According to ML-r2SCAN+rVV10, a tetragonal MnPd(110)/rhombohedral KTbS2(10-14) stack, lattice match 3 (remark: this method failed a lab check) has a work per unit area to separate the interface into two free surfaces of 1.12 J m⁻².
According to ML-r²SCAN, amorphous W33P13Se54 (remark: a learned potential made the glass) has a total dielectric constant (electronic + ionic) of 13.7.